To the reader: each result here is what a machine-learned model estimates the named functional would give, not a calculation or measurement. Some random noise has been added.

The Eb for neutral defects (positive if bound) for a vacancy of In next to As on O's site in InGaZnO4 (P2/m, an ordered alloy), according to ML-predicted HSE06, is 5.10 eV.
For the complex binding energy (positive means attraction) for neutral pair from neutral constituents for the As_{C}-S_{C} complex in diamond (carbon), the ML-predicted HSE06 value is 0.5 eV.
For palladium replacing silicon paired with sodium replacing silicon in alpha-quartz silicon dioxide, ML-predicted HSE06 gives the complex binding energy for neutral pair from neutral constituents (energy cost of separating the pair) as 4.14 eV.
With ML-predicted HSE06, the pairing energy (energy released on pairing) for neutral defects for the Te$_{N}$-Vac$_{N}$ associate in alpha-GaN is 1.40 eV.
The binding energy Eb (neutral defects, positive means attraction) that ML-predicted HSE06 assigns to a nearest-neighbor Mo_i–Ag_Si pair in zircon-type ZrSiO4 is 8.09 eV.
As for Au on W's site next to interstitial Ag in 2H-WS2 (P63/mmc), the pair binding energy (neutral defects, isolated defects minus complex) with ML-predicted HSE06 comes out at about 1.2 eV.
What does ML-predicted HSE06 give for the Eb (positive = bound) for neutral defects of a defect pair of an aluminum vacancy and copper in an interstitial position in rhombohedral perovskite lanthanum aluminate? 7.8 eV.
Question: For the carbon-cobalt pair (C_{Te}–Co_{Zn}) in zinc-blende ZnTe, what is the E_bind for neutral defects (> 0 is attractive) in ML-predicted HSE06? Answer: 2.3 eV.
ML-predicted HSE06 predicts the binding energy of the complex (energy released on pairing) for neutral pair from neutral constituents for Li_Ce-Taᵢ in ceria (cerium(IV) oxide) (Fm-3m) to be 6.5 eV.
The value we adopt for the ML-predicted HSE06 binding energy (neutral pair relative to its separate neutral parts, positive if bound) of antimony substituting for Se and a single sulfur atom replacing Se in adjacent positions in the ML WSe2 lattice is 0.6 eV.
The table lists the ML-predicted HSE06 binding energy (positive if they attract) (between neutral defects) for palladium substituting for silicon paired with calcium substituting for silicon in zinc-blende silicon carbide as about 0.6 eV.
Method: ML-predicted HSE06; property: complex binding energy (neutral defects, positive = bound); structure: a defect pair of Mg replacing La and Cl replacing O in rhombohedral perovskite LAO; value: about 5.4 eV.
